Within an ML model of the study of adsorption in HSE06 (starting from r2SCAN's structures), a (101) slab of Ca2CdSi5Sn2O15 (space group P21, #4) is found to have an E_ads of OH (HSE06) of 0.52 eV.

Within ML-r2SCAN, a dilute Si dopant in tungsten (space group Im-3m, #229) is found to have a heat of solution ΔH_sol from the pure element of 0.53 eV.

Within ML-r2SCAN, Sr2PrCd4Ga2Cu (space group P3m1, #156) (remark: 4f levels left out) is found to have a predicted band gap of 0.00 eV.

Within ML-r2SCAN, non-crystalline aluminum strontium scandium silicon oxide (Sr/(Al+Sr+Sc+Si) = 0.34, Sc/(Al+Sr+Sc+Si) = 0.15, Si/(Al+Sr+Sc+Si) = 0.14) (remark: a learned potential made the glass) is found to have a predicted E_gap (incl. tail states) of 4.08 eV.

Within ML-r2SCAN+rVV10, ZnAuPS4 (space group P-3m1, #164) is found to have a hole effective mass mp* of 1.00 m₀.

Sr3AlO4F (space group I4/mcm, #140) was studied in ML-HSE06, where its high-frequency dielectric constant equals 3.08.

Within ML-DD-RSH-CAM, the Se vacancy (VSe) in lanthanum copper oxyselenide (space group P4/nmm, #129) (remark: further charges may be stable) is found to have a transition level ε(0/−1) measured from the VBM of 2.62 eV.

A Ba interstitial (Ba_{i}) in Ba4PtS3 (space group Pm-3m, #221) was studied in ML-r2SCAN+rVV10 with HSE06 band edges (remark: further charges may be stable), where its transition level ε(+1/0) measured from the VBM equals 2.53 eV.

Within ML-r2SCAN with HSE06 band edges, Zn on C's site in C2ZnSnS4 (space group I-42m) (remark: further charges may be stable) is found to have a transition level ε(+1/0) measured from the VBM of 0.34 eV.

In0.9375Al0.0625As0.3125P0.6875/In0.375Al0.625As0.75P0.25 on InP(001) was studied in ML-HSE06 + spin-orbit coupling (remark: this method failed a lab check), where its Ec(In0.375Al0.625As0.75P0.25) - Ec(In0.9375Al0.0625As0.3125P0.6875) equals 0.56 eV.

Fm-3m Cu(100) on P6/mmm SrPd5(0001) was studied in ML-r2SCAN+rVV10 (remark: this method failed a lab check), where its W_sep equals 3.51 J/m2.

non-crystalline tin aluminum indium oxide (Al/(Sn+Al+In) = 0.18, In/(Sn+Al+In) = 0.07) was studied in ML-r2SCAN (remark: a learned potential made the glass), where its static dielectric constant ε0 equals 13.9.

non-crystalline Ge-Se-Sb (20 at.% Se and 9 at.% Sb, balance Ge) was studied in ML-r2SCAN+rVV10 (remark: a learned potential made the glass), where its E_form equals 0.09 eV per atom.

BaCdO2 (space group Fdd2, #43) was studied in ML-r2SCAN, where its hole effective mass mp* equals 2.31 m₀.

Within ML-r2SCAN with HSE06 band edges, an Y interstitial (Y_{i}) in Y11Al20VO48 (space group F222, #22) (in the growth that favours it most) (remark: further charges may be stable) is found to have an energy of defect formation with the Fermi level at the gap centre of 4.92 eV.

amorphous Si74Mg26 oxynitride with 27% N was studied in an ML model of a learned potential, where its specific mass equals 2.63 g/cm³.

Sr3La2MoN6 (space group C2/m, #12) was studied in ML-r2SCAN, where its hole effective mass mp* equals 0.99 m₀.

Within ML-r2SCAN, non-crystalline Te-Ge-Se-Si (22 at.% Ge, 13 at.% Se and 11 at.% Si, balance Te) (remark: a learned potential made the glass) is found to have a static dielectric constant ε0 of 16.8.

Within ML-r2SCAN+rVV10 with HSE06 band edges, O on Cd's site in Cd2ZnO3 (space group Imm2) (remark: further charges may be stable) is found to have a transition level ε(+1/0) measured from the VBM of 0.73 eV.

CoAl(110)/aluminium diboride-structured ScB2(10−11) was studied in ML-r2SCAN+rVV10 (remark: this method failed a lab check), where its W_sep equals 3.31 J/m2.

a crystalline V3CaAl4 gate electrode on amorphous ZrO2, interfacial oxygen 7 nm⁻² was studied in ML-r2SCAN (remark: a learned potential made the glass; this method failed a lab check), where its effective work function equals 3.60 eV.

Cd2AuGaS4 (space group I-42m, #121) was studied in ML-r2SCAN, where its average electron effective mass equals 0.130 m₀.

monolayer GeSe on Au(100) was studied in ML-r2SCAN+rVV10 with HSE06 band edges (remark: this method failed a lab check), where its n-type Schottky barrier height equals 1.00 eV.

ZrV2C3 (space group P-3m1) was studied in ML-PBEsol, where its resistivity ρ at 300 K equals 60 μΩ·cm.

Within ML-r2SCAN+rVV10 with HSE06 band edges, a face-centered cubic Pt(110) contact to tetragonal SnF4(001) (remark: this method failed a lab check) is found to have an n-type Schottky barrier height of 0.05 eV.

MgNb5Si6Ni4W3 (space group P21/m, #11) was studied in ML-r2SCAN, where its plasma energy ħω_p equals 2.06 eV.

Within ML-r2SCAN, from the Fermi surface, Sr2CuZn2 (space group C2/m, #12) is found to have an average plasma frequency of 3.47 eV.

Within ML-r2SCAN+rVV10, bilayer BaPSe3 (remark: this method failed a lab check) is found to have a work of separation W_sep of 0.252 J/m2.

Within ML-r2SCAN, paired Cu-on-Nb and Nb-on-Cu antisites in Cu2Nb2O7 (space group Fdd2, #43) (charge: 0) is found to have an antisite pair formation energy (nearby sites) of 1.63 eV.

amorphous Si53Al42Mg5 oxide was studied in ML-r2SCAN (remark: a learned potential made the glass), where its E_form equals -2.99 eV per atom.

Within ML-r2SCAN, crystalline MoNiN2 on amorphous HfSiO4 with 4.5 O/nm² between them (remark: a learned potential made the glass) is found to have a W_sep (unrelaxed) of 2.04 J/m2.